Ac2Sc6SnO10 in Pna2_1, No. 33
functional: ML-DFT (r2SCAN)
remark: without LO-TO splitting
highest zone-center phonon frequency: 672 cm⁻¹

AgSb2CS3 in R-3m, No. 166
functional: ML-r2SCAN+rVV10
remark: without LO-TO splitting
highest zone-center phonon frequency: 1052 cm⁻¹

BiOF in P4/nmm, No. 129
functional: ML-r2SCAN+rVV10
remark: without LO-TO splitting
highest zone-center phonon frequency: 502 cm⁻¹

NaMgBO3 in C2/c, No. 15
functional: ML-DFT (r2SCAN)
remark: without LO-TO splitting
highest zone-center phonon frequency: 1323 cm⁻¹

Zr3Sn2S8 in C2/m, No. 12
functional: ML-DFT (r2SCAN)
remark: without LO-TO splitting
highest zone-center phonon frequency: 328 cm⁻¹

Zn(OH)Br in P6_3mc, No. 186
functional: ML-r2SCAN+D4
remark: without LO-TO splitting
highest zone-center phonon frequency: 3775 cm⁻¹

K4NbHF7 in Pm-3m
functional: ML-r2SCAN+rVV10
remark: without LO-TO splitting
highest zone-center phonon frequency: 1281 cm⁻¹

BaMn(SO4)2 in P-1, No. 2
functional: ML-DFT (r2SCAN)
remark: without LO-TO splitting
highest zone-center phonon frequency: 1193 cm⁻¹

Ga2TiO5 in P2_1, No. 4
functional: ML-DFT (r2SCAN)
remark: without LO-TO splitting
highest zone-center phonon frequency: 827 cm⁻¹

BeGeN2 in I-42d, No. 122
functional: ML-DFT (r2SCAN)
remark: without LO-TO splitting
highest zone-center phonon frequency: 835 cm⁻¹

Tl4Ge3O7(O2) in P212121
functional: ML-r2SCAN0
remark: without LO-TO splitting
highest zone-center phonon frequency: 887 cm⁻¹

LaBiNiGeO6 in C2/m, No. 12
functional: ML-r2SCANh
remark: without LO-TO splitting
highest zone-center phonon frequency: 731 cm⁻¹